Estimates, from a fitted model

ML-estimated volume per atom [Å³ per atom]:
SnBeP₂: 19.68
Y₀.₉Dy₀.₁B₆: 9.84
LiNa₂SbO₄: 11.13
I2MoNOF: 24.4
Cd₂C₂Cl₂S: 21.0
Lu₄TiSe₄O₄: 18.31
GdAsH5CO7: 10.62
Rb₂HoSi₄GaO₁₂: 14.92
V₁₀H₇ONBrCl: 10.35
Cr₃Rb₆K₅F₂₀: 17.30
Sc4BO6: 11.12
C₁₀H₄F₂O₂Se: 11.51
ReIn₃: 22.5
In₂Gd₃O₇: 14.67
CeNa₂Cl₆O₁₈: 14.82
La₂Zr₀.₈Ce₁.₂O₇: 14.99
CuAsO3F: 12.93
LaCrSe0.8S1.2O: 18.08
Bi₂Li₈O₇: 11.71
Cr₂NiZnO₈: 12.11
Mg₄Ti₀.₆Mn₀.₄Al₁₂HO₂₄: 9.30
HfSr₂S₃Cl₂: 24.7
Mo₂Fe₁₀Yb: 13.10
Na₂TcH₃C₂S₂: 15.72